Predictions of a model fitted to DFT for real and hypothetical materials (not simulated directly):

SrCaO<sub>2</sub> [I4<sub>1</sub>/amd, tetragonal], at 300 K by ML-r²SCAN => k<sub>L</sub> (no isotope scattering) 7.1 W/(m·K)
Rb<sub>2</sub>MgSnTe<sub>4</sub> [I-42m, tetragonal] by ML-r²SCAN+rVV10 => κ<sub>L</sub> (avg., isotopically pure, 300 K, r2SCAN-BTE) 1.22 W/(m·K)
In6Ag4Sb4Te4Se [P-1], temperature: 300 by ML-r²SCAN => κ<sub>L</sub> (avg., isotopically pure, 300 K, r2SCAN-BTE) 0.90 W/(m·K)
PtSi<sub>2</sub>O<sub>6</sub> [P-1, triclinic], at 300 K by ML-r²SCAN => k<sub>L</sub> (no isotope scattering) 20.0 W/(m·K)
NaSr<sub>2</sub>AlP<sub>3</sub> [C2/m, monoclinic], at 300 K by ML-r²SCAN => k<sub>L</sub> (no isotope scattering) 2.66 W/(m·K)
B<sub>2</sub>O<sub>2</sub>(CN<sub>2</sub>) [P-3m1, trigonal] by ML-r²SCAN => κ<sub>L</sub> (avg., isotopically pure, 300 K, r2SCAN-BTE) 49 W/(m·K)
Be<sub>4</sub>SeS<sub>3</sub> [P-43m, cubic], at 300 K by ML-r²SCAN+rVV10 => k<sub>L</sub> (no isotope scattering) 86 W/(m·K)
aluminum trichloride [I222, orthorhombic], temperature: 300 by ML-r²SCAN+D4 => κ<sub>L</sub> (avg., isotopically pure, 300 K, r2SCAN-BTE) 2.29 W/(m·K)
Na<sub>2</sub>HfI<sub>3</sub>Br<sub>3</sub> [R-3m, rhombohedral], at 300 K by ML-r²SCAN+rVV10 => k<sub>L</sub> (no isotope scattering) 0.54 W/(m·K)
CdGeP2 [Pna21] by ML-r²SCAN => κ<sub>L</sub> (avg., isotopically pure, 300 K, r2SCAN-BTE) 13.7 W/(m·K)
Rb<sub>3</sub>VO<sub>3</sub>S [P2<sub>1</sub>/m, monoclinic] by ML-r²SCAN => κ<sub>L</sub> (avg., isotopically pure, 300 K, r2SCAN-BTE) 0.59 W/(m·K)
Zn<sub>3</sub>BiGaO<sub>6</sub> [R3m, rhombohedral], at 300 K by ML-r²SCAN => k<sub>L</sub> (no isotope scattering) 8.6 W/(m·K)
Sr2PrGaO5 [Ima2], at 300 K by ML-r²SCAN => k<sub>L</sub> (no isotope scattering) 2.08 W/(m·K)
La3Y2Mo5H2O20F3 [P-1], at 300 K by ML-r²SCAN => k<sub>L</sub> (no isotope scattering) 1.92 W/(m·K)
AgZnInS3 [Cm], at 300 K by ML-r²SCAN+rVV10 => k<sub>L</sub> (no isotope scattering) 1.94 W/(m·K)
MgCr<sub>2</sub>V<sub>2</sub>S<sub>8</sub> [Pbcm, orthorhombic] by ML-r²SCAN+rVV10 => κ<sub>L</sub> (avg., isotopically pure, 300 K, r2SCAN-BTE) 4.3 W/(m·K)